Crystal	Symmetry	Case	Method	Result
Mg16HfTi7O32	C2	(22-1) surface	ML-r2SCAN	surface energy 1.31 J/m²
amorphous Sb59Mg41 oxynitride with 38% N	-	-	an ML model of a learned potential	density 4.56 g/cm³